Estimated by a model fitted to DFT

estimated hybrid DFT (HSE06) run on monoclinic ordered Hf₀.₅Zr₀.₅O₂ (space group Pc, no. 7), complex formed by a substitutional tungsten impurity at the hafnium site and a substitutional strontium impurity at the hafnium site, alloy in an ordered configuration finished: E_bind (neutral pair from neutral constituents, isolated defects minus complex) = 5.05 eV
surrogate hybrid DFT (HSE06) run on diamond cubic Si (space group Fd-3m), Sn on Si's site next to interstitial Fe finished: E_bind (Sn_Si⁰ + Feᵢ⁺ -> (Sn_Si–Feᵢ)⁺, isolated defects minus complex) = 0.04 eV